Output of a DFT surrogate for materials that may not exist (not calculations).

[ML-r²SCAN with HSE06 band edges] BaWO4 (I41/a), interstitial H, in the growth that favours it most (remark: further charges may be stable): formation energy (EF = Eg/2) = 1.18 eV
[ML-r²SCAN with HSE06 band edges] BiTa7O19 (P-6c2), Pb on Bi's site, in the growth that favours it most (remark: further charges may be stable): formation energy (EF = Eg/2) = 0.12 eV
[ML-r²SCAN+rVV10 with HSE06 band edges] Sr7CaMg4As8 (P21/m), C on As's site, in the growth that favours it most (remark: further charges may be stable): formation energy (EF = Eg/2) = 2.03 eV
[ML-r²SCAN with HSE06 band edges] LuCu₃O₃ (Im3̄, #204), interstitial oxygen, in the growth that favours it most (remark: further charges may be stable): formation energy (EF = Eg/2) = 0.83 eV
[an ML model of the study of a defect (r²SCAN+rVV10, against HSE06's band edges)] Ge₂As₂Se₅ (P3̄m1, #164), copper interstitial (remark: further charges may be stable): ΔEf of the defect at midgap under optimal growth conditions for its formation = 0.64 eV
[an ML model of the study of a defect (r²SCAN+rVV10, against HSE06's band edges)] K₂Li₂HfS₄ (C2/m, #12), silver interstitial (remark: further charges may be stable): ΔEf of the defect at midgap under optimal growth conditions for its formation = 0.85 eV
[an ML model of the study of a defect (r²SCAN, against HSE06's band edges)] ZnGeO₃ (R3̄, #148), silicon interstitial (remark: further charges may be stable): ΔEf of the defect at midgap under optimal growth conditions for its formation = 1.13 eV
[an ML model of the study of a defect (r²SCAN, against HSE06's band edges)] YInSiO₄ (Pnma, #62), zirconium replacing yttrium (remark: further charges may be stable): ΔEf of the defect at midgap under optimal growth conditions for its formation = 1.18 eV
[ML-r²SCAN+rVV10 with HSE06 band edges] BaSc2F8 (C2), F vacancy, in the growth that favours it most (remark: further charges may be stable): formation energy (EF = Eg/2) = -2.29 eV
[ML-r²SCAN+rVV10 with HSE06 band edges] SiSe2 (P21/c), Br on Se's site, in the growth that favours it most (remark: further charges may be stable): formation energy (EF = Eg/2) = 1.33 eV
[an ML model of the study of a defect (r²SCAN, against HSE06's band edges)] BaGe₂ (P4₃32, #212), zinc interstitial (remark: further charges may be stable): ΔEf of the defect at midgap under optimal growth conditions for its formation = 2.14 eV
[ML-r²SCAN with HSE06 band edges] BeGeAs2 (I-42d), Rh on Be's site, in the growth that favours it most (remark: further charges may be stable): formation energy (EF = Eg/2) = 2.14 eV
[ML-r²SCAN with HSE06 band edges] Mg₃GaN₃ (C2/m, #12), nitrogen-on-gallium antisite, in the growth that favours it most (remark: further charges may be stable): formation energy (EF = Eg/2) = 5.79 eV
[ML-r²SCAN+rVV10 with HSE06 band edges] SnSe (Pnma, #62), fluorine replacing selenium, in the growth that favours it most (remark: further charges may be stable): formation energy (EF = Eg/2) = 0.86 eV
[an ML model of the study of a defect (r²SCAN, against HSE06's band edges, with one trapped carrier's self-interaction removed)] Li2TaNbSe6 (R3), Sn on Ta's site (remark: further charges may be stable): ΔEf of the defect at midgap under optimal growth conditions for its formation = 0.56 eV
[an ML model of the study of a defect (r²SCAN, against HSE06's band edges)] Ag₂Ta₄O₁₁ (C2/c, #15), nitrogen replacing oxygen (remark: further charges may be stable): ΔEf of the defect at midgap under optimal growth conditions for its formation = 3.70 eV
[ML-r²SCAN+rVV10 with HSE06 band edges] Ca₂HgZnS₄ (I4̄2m, #121), sulfur-on-zinc antisite, in the growth that favours it most (remark: further charges may be stable): formation energy (EF = Eg/2) = 1.67 eV
[an ML model of the study of a defect (r²SCAN, against HSE06's band edges, with one trapped carrier's self-interaction removed)] Sc2GaLuO6 (R3m), Ga vacancy (remark: further charges may be stable): ΔEf of the defect at midgap under optimal growth conditions for its formation = 1.95 eV
[ML-r²SCAN+rVV10 with HSE06 band edges] InP (P6₃mc, #186), oxygen replacing phosphorus, in the growth that favours it most (remark: further charges may be stable): formation energy (EF = Eg/2) = 1.56 eV
[an ML model of the study of a defect (r²SCAN, against HSE06's band edges)] Bi3LaO6 (R-3), F on O's site (remark: further charges may be stable): ΔEf of the defect at midgap under optimal growth conditions for its formation = -0.03 eV
[ML-r²SCAN+rVV10 with HSE06 band edges] Sm₃Au₃Bi₄ (I4̄3d, #220), tin replacing bismuth, in the growth that favours it most (remark: further charges may be stable): formation energy (EF = Eg/2) = 0.22 eV
[ML-r²SCAN+rVV10 with HSE06 band edges] AsS (R3̄m, #166), phosphorus replacing sulfur, in the growth that favours it most (remark: further charges may be stable): formation energy (EF = Eg/2) = 0.75 eV
[ML-r²SCAN with HSE06 band edges] Mg2GeO4 (Imma), H on Mg's site, in the growth that favours it most (remark: further charges may be stable): formation energy (EF = Eg/2) = 0.49 eV
[ML-r²SCAN+rVV10 with HSE06 band edges] Ga₅BiP₄ (Pmn2₁, #31), silicon replacing phosphorus, in the growth that favours it most (remark: further charges may be stable): formation energy (EF = Eg/2) = 0.13 eV
[an ML model of the study of a defect (r²SCAN, against HSE06's band edges)] Ag₂CaSnSe₂O₂ (C2, #5), iron interstitial (remark: further charges may be stable): ΔEf of the defect at midgap under optimal growth conditions for its formation = 2.65 eV
[ML-r²SCAN+rVV10 with HSE06 band edges] HgIn4P4S (R3m), S vacancy, in the growth that favours it most (remark: further charges may be stable): formation energy (EF = Eg/2) = 1.17 eV
[ML-r²SCAN+rVV10 with HSE06 band edges] Lu₂CdS₄ (C2/m, #12), selenium replacing sulfur, in the growth that favours it most (remark: further charges may be stable): formation energy (EF = Eg/2) = 0.24 eV
[ML-r²SCAN with HSE06 band edges] orthorhombic BaCu₂S₂, copper-on-barium antisite, in the growth that favours it most (remark: further charges may be stable): formation energy (EF = Eg/2) = 0.29 eV
[ML-r²SCAN+rVV10 with HSE06 band edges] CrAsS3 (P-1), Sn on Cr's site, in the growth that favours it most (remark: further charges may be stable): formation energy (EF = Eg/2) = 0.98 eV
[ML-r²SCAN with HSE06 band edges] BaTb₂PtO₅ (P4/mbm, #127), platinum-on-barium antisite, in the growth that favours it most (remark: further charges may be stable): formation energy (EF = Eg/2) = 2.92 eV
[ML-r²SCAN with HSE06 band edges] Mn₂CdSiS₄ (Pmn2₁, #31), titanium replacing manganese, in the growth that favours it most (remark: further charges may be stable): formation energy (EF = Eg/2) = 1.43 eV
[an ML model of the study of a defect (r²SCAN+rVV10, against HSE06's band edges)] YBiMgSe₄ (P2/m, #10), strontium interstitial (remark: further charges may be stable): ΔEf of the defect at midgap under optimal growth conditions for its formation = 2.24 eV